Surrogate-model predictions

ML-predicted r²SCAN+rVV10 run on AuCu3-type TmIn3(111)/cubic KBr(100) interface (remark: this method failed a lab check: work of separation) finished: work of separation = 0.37 J/m²